Machine-learning estimates, not calculations

Task: estimate the ML-estimated r2SCAN result for the Re interstitial, q = 0 in SiC (F-43m) (3C).
Answer: hopping barrier for long-range diffusion 1.83 eV

Task: estimate the ML-r2SCAN result for Ru atom at an interstitial site [0] in rhombohedral LiTaO3.
Answer: rate-limiting migration barrier 1.39 eV

Task: estimate the estimated HSE06 result for a single O atom replacing Ge and Na substituting for Ge on neighbouring sites in diamond-cubic Ge (Fd-3m).
Answer: E_B (neutral) 3.28 eV

Q: What does ML-HSE06 give for a complex of a single La atom replacing Hf and As at a site normally held by Hf at nearest-neighbour separation in Hf0.5Zr0.5O2 in hafnia's polar orthorhombic form, with Hf and Zr in alternate (001) planes?
A: The binding energy of the pair in charge state +2 is 0.48 eV.

Q: What does surrogate HSE06 give for Mg on Al's site next to interstitial vanadium (V, which isn't a vacancy) in α-Al2O3 (R-3c)?
A: The binding energy (positive if they attract) (Mg_Al(-1) + vanadium_i(0) → Mg_Al–vanadium_i(-1)) is 0.26 eV.

Task: estimate the ML-predicted HSE06 result for the 1NN complex of Nb on the Al sublattice with the Ga_Al substitutional defect in wurtzite AlN.
Answer: binding energy for Ga_Al(0) + Nb_Al(+1) → Ga_Al–Nb_Al(+1) 0.03 eV

Task: estimate the surrogate HSE06 result for migration of the vanadium interstitial in diamond-cubic Si (singly positive).
Answer: migration barrier 1.25 eV

Q: What does ML-estimated HSE06 give for one Ge atom in place of a host B atom adjacent to the V_N defect in BN (F-43m)?
A: The equilibrium binding energy at the valence band's top is 0.13 eV.

Q: What does ML-HSE06 give for the Ga_O-Mg_Hf pair in HfSiO4 (I41/amd) (remark: shallow levels aren't counted)?
A: The -3/-4 transition level relative to the CBM (downward) is 1.13 eV.

Task: estimate the estimated HSE06 result for a Zr atom occupying a Ga site paired with a Cr atom at an interstitial site in β-Ga2O3 (C2/m).
Answer: fixed-charge binding energy for Zr_Ga(+1) + Cr_i(+3) → Zr_Ga–Cr_i(+4) -1.17 eV

Task: estimate the ML-predicted HSE06 result for a complex of sodium in place of one yttrium atom and an O_i interstitial in bixbyite Y2O3.
Answer: association energy for Na_Y(0) + O_i(0) → Na_Y–O_i(0) 1.52 eV

Q: What does ML-estimated HSE06 give for a pair made of Co in an interstitial position and vanadium in an interstitial position in cubic CdTe?
A: The pair binding energy (positive if bound) for EF at the CBM is 0.44 eV.

Task: estimate the ML-predicted HSE06 result for the first-neighbour pair formed by a single O vacancy and interstitial Cu in polar orthorhombic HfO2 (remark: shallow levels aren't counted).
Answer: +4/+3 charge-state transition energy above the VBM 1.62 eV

Q: What does ML-HSE06 give for Be on Ga's site next to interstitial Ni in zinc-blende GaP (F-43m) (remark: shallow levels aren't counted)?
A: The +1/0 level relative to the VBM is 0.47 eV.

Task: estimate the ML-predicted HSE06 result for an extra Mn atom between lattice sites and O occupying one Ti site side by side in rutile TiO2 (P42/mnm) (remark: shallow levels aren't counted).
Answer: ε(+5/+4) above the valence band maximum 0.71 eV

Q: What does surrogate HSE06 give for one Si atom in place of a host O atom immediately neighbouring one N atom in place of a host O atom in hexagonal La2O3 (remark: shallow levels aren't counted)?
A: The transition level for +1/-1 relative to the VBM is 3.37 eV.